# Neural-network predictions for possibly hypothetical materials (not calculations)

When Mg₃BeO₄(102) surface (space group I4̄2m) is calculated with ML-r²SCAN, the ionization potential is 5.68 eV.
We ran ML-r²SCAN on Rb₃PO₄(021) surface (space group Pmmn) and found that its ionization potential is 3.64 eV.
When the (11-23) surface of BeTiF6 (space group R-3) is calculated with ML-r2SCAN+U, the ionization potential is 10.27 eV.
We ran ML-r²SCAN on KAgMg₁₁O₁₀F₄(101̄1) surface (space group P3̄m1) and found that its ionization potential is 3.72 eV.